{"compound": "monoclinic Ir4LaK13O19 (201) surface", "space_group": "P2/m", "method": "an ML model of the study of adsorption in HSE06+D4 (starting from r2SCAN's structures)", "adsorption energy ΔE_F calculated with HSE06+D4 [eV]": -0.17}
{"compound": "monoclinic Bi3InLu12S24", "space_group": "P2/c", "method": "ML-r2SCAN+rVV10, without spin-orbit coupling, averaged at 300 K, over all directions", "mean hole effective mass mh* [m_e]": 1.32}